{"compound": "zircon-type ZrSiO4(110)/orthorhombic BaNb2O6(010)", "method": "ML-r2SCAN+rVV10", "remark": "this method failed a lab check", "separation work [J/m²]": 1.09}
{"compound": "orthorhombic Gd3NbO7(100)/rhombohedral CaCN2(11-20), fit 2", "method": "ML-r2SCAN+rVV10", "remark": "this method failed a lab check", "separation work [J/m²]": 1.52}
{"compound": "cubic RbHgF3(110)/cubic SiC2N4(111)", "method": "ML-r2SCAN+rVV10", "remark": "this method failed a lab check", "separation work [J/m²]": 1.28}
{"compound": "cubic RbCaF3(110)/monoclinic NiPS3(001)", "method": "ML-r2SCAN+rVV10", "remark": "this method failed a lab check", "separation work [J/m²]": 0.24}
{"compound": "anti-PbCl2-type Cs2S(100)/tetragonal InGaP2(112) [zincblende (110)]", "method": "ML-r2SCAN+rVV10", "remark": "this method failed a lab check", "separation work [J/m²]": 0.35}
{"compound": "monoclinic ScTaO4(110)/perovskite LaRhO3(110)", "method": "ML-r2SCAN+rVV10", "remark": "this method failed a lab check", "separation work [J/m²]": 2.05}
{"compound": "SiC(110) (F-43m)/L12 ThRh3(100)", "method": "ML-r2SCAN+rVV10", "remark": "this method failed a lab check", "separation work [J/m²]": 4.32}
{"compound": "fcc Ag(110)/cubic Co2MnSi(110)", "method": "ML-r2SCAN+rVV10", "remark": "this method failed a lab check", "separation work [J/m²]": 2.48}
{"compound": "rhombohedral MoS2(0001)/rhombohedral InF3(0001)", "method": "ML-r2SCAN+rVV10", "remark": "this method failed a lab check", "separation work [J/m²]": 0.22}
{"compound": "rhombohedral Bi(01-12)/orthorhombic Ba2PdF6(100)", "method": "ML-r2SCAN+rVV10", "remark": "this method failed a lab check", "separation work [J/m²]": 0.35}
{"compound": "Fm-3m CeO2(110) on R-3m Bi2Te3(0001)", "method": "ML-r2SCAN+rVV10", "remark": "this method failed a lab check", "separation work [J/m²]": 0.35}
{"compound": "Fm-3m NaCl(100) on Pnma MoO3(100)", "method": "ML-r2SCAN+rVV10", "remark": "this method failed a lab check", "separation work [J/m²]": 0.14}
{"compound": "P42/mnm ZnF2(100) on P63/mmc Zr(0001)", "method": "ML-r2SCAN+rVV10", "remark": "this method failed a lab check", "separation work [J/m²]": 3.41}
{"compound": "tetragonal Zn3P2(101)/orthorhombic ZnSiN2(010)", "method": "ML-r2SCAN+rVV10", "remark": "this method failed a lab check", "separation work [J/m²]": 1.33}
{"compound": "trigonal MgBr2(0001)/hexagonal Be(0001)", "method": "ML-r2SCAN+rVV10", "remark": "this method failed a lab check", "separation work [J/m²]": 0.22}
{"compound": "cubic RbBr(100)/tetragonal ZnF2(110), fit 2", "method": "ML-r2SCAN+rVV10", "remark": "this method failed a lab check", "separation work [J/m²]": 0.40}